compound; method; remark; valence-band edge of the first layer above that of the second layer [eV]
In0.75Al0.25P/In0.25Al0.75As on InP(001); ML-HSE06 + spin-orbit coupling; this method failed a lab check; -0.19
InAs0.3125P0.6875/ZnSe0.6875Te0.3125 on InP(001); ML-HSE06 + spin-orbit coupling; this method failed a lab check; 0.16
InxGa1−xAs (x = 0.5625)/InxAl1−xAs (x = 0.3125) interface, coherently strained to (001)-oriented GaAs; ML-HSE06 + spin-orbit coupling; this method failed a lab check; 0.43
In0.3125Ga0.6875As0.3125Sb0.6875/InxAl1−xSb (x = 0.0625) interface, coherently strained to (001)-oriented GaSb; ML-HSE06 + spin-orbit coupling; this method failed a lab check; 0.26
In0.375Ga0.625As/In0.5Al0.5P on GaAs(110); ML-HSE06 + spin-orbit coupling; this method failed a lab check; 0.93
AlSb/Zn0.125Mg0.875S0.0625Se0.9375 interface, coherently strained to (001)-oriented InAs; ML-HSE06 + spin-orbit coupling; this method failed a lab check; 1.97
InAs1−xPx (x = 0.25)/In0.1875Al0.25Ga0.5625As0.3125Sb0.6875 interface, coherently strained to (001)-oriented InAs0.5625P0.4375; ML-HSE06 + spin-orbit coupling; this method failed a lab check; -0.49
MgS1−xTex (x = 0.75)/CdS1−xSex (x = 0.4375) interface, coherently strained to (001)-oriented In0.6875Ga0.3125Sb; ML-HSE06 + spin-orbit coupling; this method failed a lab check; 0.14
AlAs1−xSbx (x = 0.25)/InAs interface, coherently strained to (110)-oriented InAs; ML-HSE06 + spin-orbit coupling; this method failed a lab check; -0.03
ZnxMg1−xS (x = 0.375)/GaAs1−xPx (x = 0.75) interface, coherently strained to (001)-oriented AlAs0.25P0.75; ML-HSE06 + spin-orbit coupling; this method failed a lab check; -1.85
GaAs1−xSbx (x = 0.625)/AlP1−xSbx (x = 0.3125) interface, coherently strained to (001)-oriented InP; ML-HSE06 + spin-orbit coupling; this method failed a lab check; 0.68
Al0.25Ga0.75As0.5P0.5/InAs interface, coherently strained to (110)-oriented GaSb; ML-HSE06 + spin-orbit coupling; this method failed a lab check; 0.08